ML estimates for materials that may not exist (not calculations)

Within ML-r²SCAN+rVV10, the cubic CaF2(111)/cubic InP(111)B interface (remark: this method failed a lab check) is found to have a work of separation of 0.45 J/m2.
Within ML-r²SCAN+rVV10, the monoclinic TaTe2(20-1)/cubic Fe3Al(100) interface (remark: this method failed a lab check) is found to have a work of separation of 1.58 J/m2.
the monoclinic HfSe3(10-1)/hexagonal MoTe2(0001) interface was studied in ML-r²SCAN+rVV10 (remark: this method failed a lab check), where its work of separation equals 0.28 J/m2.
Within ML-r²SCAN+rVV10, the cubic VN(100)/cubic LaAlO3(110) interface (remark: this method failed a lab check) is found to have a work of separation of 1.24 J/m2.